ML-DFT (r2SCAN) gives amorphous Hf61C27H6O6 (mass density 2.462 g cm⁻³) (remark: a learned potential made the glass) a static dielectric constant of 17.
ML-DFT (r2SCAN) predicts that amorphous As38In26Se36 (remark: a learned potential made the glass) has a static dielectric constant of 19.
ML-DFT (r2SCAN) predicts that amorphous Si81Al19 oxynitride with 39% N (remark: a learned potential made the glass) has a static dielectric constant of 6.4.
ML-DFT (r2SCAN) gives amorphous Zr71Bi18Ge11 oxide (remark: a learned potential made the glass) a static dielectric constant of 23.
ML-DFT (r2SCAN) predicts that amorphous B2O3–Nb2O5–HfO2 (49.1 mol% B2O3, 39.6 mol% Nb2O5, 11.3 mol% HfO2) (remark: a learned potential made the glass) has a static dielectric constant of 11.
ML-DFT (r2SCAN) gives amorphous P2O5-Ta2O5 (molar ratio 59:41) (remark: a learned potential made the glass) a static dielectric constant of 10.
ML-DFT (r2SCAN) predicts that amorphous Te58Sb33Si9 (remark: a learned potential made the glass) has a static dielectric constant of 30.
ML-DFT (r2SCAN) predicts that amorphous Nb47Ti30Ta23 oxide (remark: a learned potential made the glass) has a static dielectric constant of 24.
ML-DFT (r2SCAN) gives amorphous Se87Bi13 (remark: a learned potential made the glass) a static dielectric constant of 13.
ML-DFT (r2SCAN) gives amorphous Pb70Ta30 oxide (remark: a learned potential made the glass) a static dielectric constant of 22.
ML-DFT (r2SCAN) predicts that amorphous SiO2-B2O3-ZrO2 (molar ratio 85.1:10.5:4.4) (remark: a learned potential made the glass) has a static dielectric constant of 3.9.
ML-DFT (r2SCAN) predicts that amorphous Si39Sn34Zr27 oxide (remark: a learned potential made the glass) has a static dielectric constant of 11.
ML-DFT (r2SCAN) gives amorphous HfO2–Y2O3–Ta2O5 (69.3 mol% HfO2, 22.9 mol% Y2O3, 7.8 mol% Ta2O5) (remark: a learned potential made the glass) a static dielectric constant of 20.
ML-DFT (r2SCAN) gives amorphous SiO2–Al2O3–P2O5 (64.9 mol% SiO2, 27.7 mol% Al2O3, 7.4 mol% P2O5) (remark: a learned potential made the glass) a static dielectric constant of 4.9.
ML-DFT (r2SCAN) gives amorphous Si13Ag57Te30 (remark: a learned potential made the glass) a static dielectric constant of 22.
ML-DFT (r2SCAN) predicts that amorphous Sc2O3-Bi2O3 (molar ratio 80:20) (remark: a learned potential made the glass) has a static dielectric constant of 23.
ML-DFT (r2SCAN) gives amorphous H32Si68 (mass density 1.706 g cm⁻³) (remark: a learned potential made the glass) a static dielectric constant of 9.
ML-DFT (r2SCAN) predicts that amorphous B60N27W13 at 2.855 g/cm³ (remark: a learned potential made the glass) has a static dielectric constant of 14.
ML-DFT (r2SCAN) predicts that amorphous Zr0.54Hf0.32B0.14O0.89N0.7 (remark: a learned potential made the glass) has a static dielectric constant of 25.
ML-DFT (r2SCAN) gives amorphous Al59Nb34Si7 oxide (remark: a learned potential made the glass) a static dielectric constant of 12.
ML-DFT (r2SCAN) predicts that amorphous Se57Sb27Si11Te5 (remark: a learned potential made the glass) has a static dielectric constant of 17.
ML-DFT (r2SCAN) gives amorphous ZrO2–Al2O3–SiO2 (71.3 mol% ZrO2, 17 mol% Al2O3, 11.7 mol% SiO2) (remark: a learned potential made the glass) a static dielectric constant of 17.
ML-DFT (r2SCAN) gives amorphous Ga51Sb49 oxide (remark: a learned potential made the glass) a static dielectric constant of 13.
ML-DFT (r2SCAN) predicts that amorphous Si66Sr15Mg10Ge9 oxide (remark: a learned potential made the glass) has a static dielectric constant of 6.2.